Every entry in this file is a machine-learned estimate of what the listed functional would return, not a calculated or measured result. Some random noise has been added.

ML-estimated r2SCAN meta-GGA predicts the energy of segregation (dopant at the optimal interface site minus dopant in the semiconductor) for one H atom in an interstitial position at the SiGe(110) face beneath a layer of VGe2 (remark: an idealized interface) to be -1.53 eV.
Here the binding energy (positive if they attract) (between neutral defects) for W in an interstitial position paired with B on the Al site (Wᵢ–B(Al)) in rhombohedral lanthanum aluminum oxide (R3̄c) is given by ML-estimated HSE06 hybrid DFT as 3.6 eV.
For a system consisting of the Al-on-Si substitution at the Er (hcp)/Si(111) interface (remark: an idealized interface), the ML-estimated r2SCAN meta-GGA segregation energy per atom (most stable interface position minus a position inside the semiconductor) is -1.2 eV.
Note on the WNi4/Si(001) interface with an extra vanadium atom between lattice sites (remark: an idealized interface): segregation energy with ML-estimated r2SCAN meta-GGA is about -1.9 eV.
[ML-estimated HSE06 hybrid DFT] The binding energy (positive if they attract) (between neutral defects) for Bi on As's site next to Cd on Ga's site in CuAu-I ordered InGaAs2 (P-4m2, an ordered alloy) is 0.3 eV.
Here the pair binding energy (> 0 is attractive) for neutral defects for the Ag–Co complex (Ag_Ge–Co_i) in zinc-blende SiGe (an ordered alloy) is given by ML-estimated HSE06 hybrid DFT as 1.25 eV.
Question: For Rh(111) in contact with α-silicon nitride-structured Si3N4(0001) across an interface containing a sheet density of 3.9e14 C atoms per cm² (remark: not checked against measurements), what is the work of separation after relaxation in ML-estimated r2SCAN meta-GGA? Answer: about 1.8 J/m².
Result for the complex formed by a gold substitutional on germanium and a barium substitutional on germanium (Au$_\text{Ge}$–Ba$_\text{Ge}$) in zinc-blende Si$_{0.5}$Ge$_{0.5}$ (#216, ordered alloy phase), ML-estimated HSE06 hybrid DFT level, binding energy (positive if they attract) (between neutral defects): 1.6 eV.
We report the ML-estimated HSE06 hybrid DFT E_bind (isolated defects minus complex) for neutral defects for O on Si's site next to interstitial N in diamond cubic Si (Fd-3m) as 2.20 eV.
With ML-estimated HSE06 hybrid DFT, the association energy (neutral pair from neutral constituents, positive = bound) for substitutional F on the O site adjacent to substitutional Si on the O site (F_O–Si_O) in bixbyite In2O3 is 0.1 eV.
Using ML-estimated HSE06 hybrid DFT, we find that the complex binding energy (neutral pair from neutral constituents, positive = bound) for a defect pair of a vacant Zn site and a Mo substitutional on Zn (VZn–MoZn) in zinc blende ZnTe is about 2.49 eV.
ML-estimated r2SCAN meta-GGA best-site segregation energy (interface minus semiconductor interior) for a single Na interstitial at the Si(110) face beneath a layer of Na (remark: an idealized interface): -1.3 eV.
Property: binding energy (positive if they attract) (between neutral defects); system: a nearest-neighbor S<sub>O</sub>–S<sub>i</sub> pair in alpha-Al<sub>2</sub>O<sub>3</sub> (R-3c); ML-estimated HSE06 hybrid DFT value: 0.2 eV.
The ML-estimated HSE06 hybrid DFT prediction for the binding energy (positive if they attract) (between neutral defects) of a Bi–Ta defect pair (Bi<sub>Se</sub>–Ta<sub>W</sub>) in 2H-tungsten diselenide is 0.3 eV.
In this work, the segregation energy per dopant atom for the S-on-Si substitution located at the SiGe(110)/RhSi boundary (remark: an idealized interface) at the ML-estimated r2SCAN meta-GGA level is -2.0 eV.
